Machine-learning estimates, not calculations

With ML-r2SCAN+rVV10, we obtain for Al(001) on PbWO4(001) (scheelite structure) (remark: this method failed a lab check: a work of adhesion's change between two substrates) a work of interfacial separation per unit area of 0.93 J m-2.

Calculations on a fcc Co(100)/KPrS₂(101̄4) stack with ML-r2SCAN+rVV10 (remark: this method failed a lab check: work of separation) yield an interface separation energy of 1.24 J m-2.